- Rb4BeIn4Sb8 (No. 98): ML-DFT (r2SCAN) maximum e31,f 0.13 C m⁻²
- Ni2FeGeS4 (No. 121): ML-r2SCAN and PBEsol+U maximum e31,f 0.21 C m⁻²
- HfPtSn (F-43m): ML-DFT (r2SCAN) maximum e31,f 0.09 C m⁻²
- Al4SnSb2Te (No. 82): ML-r2SCAN+rVV10 and r2SCAN maximum e31,f 0.15 C m⁻²